Learned estimates of DFT results for materials that may not exist

crystal; space group; case; method; remark; result
Sr₂InMoO₅N; Pmn2₁, no. 31; -; ML-r2SCAN; -; bulk modulus 121 GPa
C49 ZrSi₂(010) covered by hexagonal TaB₂(0001); -; -; ML-r2SCAN+rVV10; this method failed a lab check; work of separation 5.38 J/m²
NaYO₂; R3̄m, no. 166; at a temperature of 300 K; ML-r2SCAN; -; isotopically pure lattice thermal conductivity 8.3 W/(m K)
Al₆V₆CrGa₃; P4mm, no. 99; -; ML-PBEsol; -; phonon-limited resistivity at 300 K 50 μΩ cm
Sr₂BeP₂; I4/mmm, no. 139; -; ML-HSE06; -; predicted band gap 1.30 eV
trigonal BaZnO₂(101̄0) covered by tetragonal TaP(101); -; -; ML-r2SCAN+rVV10; this method failed a lab check; work of separation 2.35 J/m²
hexagonal AcCl₃(101̄0) covered by rhombohedral PdCoO₂(0001); -; -; ML-r2SCAN+rVV10; this method failed a lab check; work of separation 1.15 J/m²
BaZr₀.₂₅Ge₀.₇₅O₃/PbHf₀.₂₅Ti₀.₇₅O₃ heterostructure, pseudomorphic on NdScO₃(001); -; -; an ML model of a dielectric-dependent hybrid+SOC; this method failed a lab check; electron barrier from the first layer into the second -0.20 eV